Estimates, from a fitted model

Columns: ML-estimated bandgap [eV]; ML-estimated enthalpy of formation [eV/atom]
K0.05Rb0.95CuZrSe3 = 0.93 -1.28
CoI3O9 = 3.08 -0.49
Be3Al2Ti6O18 = 3.89 -3.24
Gd0.61Dy0.39VO4 = 3.60 -3.15
Cs2PbBr4.93F1.07 = 2.19 -1.53
BaNa4S4 = 2.66 -1.41
YMoO4 = 1.58 -2.89
P42/mnm Fe2MoO6 = 1.61 -1.79
KCdSbSe3 = 1.74 -0.70
Cu1.6Zn1.25Si0.098Sn0.882Se4 = 1.15 -0.52
Rb2Al2B2S7 = 3.69 -1.17
TbNiB5O10 = 4.56 -2.76
Ga8Fe3S15 = 2.13 -0.86
BaTiN2 (P4/nmm, no. 129) = 1.60 -1.48
Cd0.26Hg0.74Te = 0.13 -0.23
Nd2Ta2CrO11 = 2.77 -3.13
Al2S1.5Se1.5 (R-3c, no. 167) = 3.39 -1.23
TbCdCuP3 = 0.78 -0.69
K2Hg(SeO3)2 = 3.76 -1.27
GaH3 = 5.73 0.17
Tl6Bi3Te4I7 = 0.91 -0.43
Nd3WBr3O6 = 3.34 -2.96
Fe(NCO)2 = 3.38 -0.57
Cu8GeO6 = 1.92 -0.81
Sr3Ti3In2O12 = 3.43 -3.04
AgSrTe3Tm = 1.47 -1.32
CdSe0.89Te0.11 = 1.59 -0.70
R-3c Fe0.14Ru1.86O3 = 0.68 -1.10
Yb2Cr2HgO7 = 2.64 -2.68
P-3m1 Zr0.85Hf0.15S2 = 1.74 -1.77
Zn3In4V6O24 = 2.75 -2.16
BiSbAsO2 = 1.30 -0.89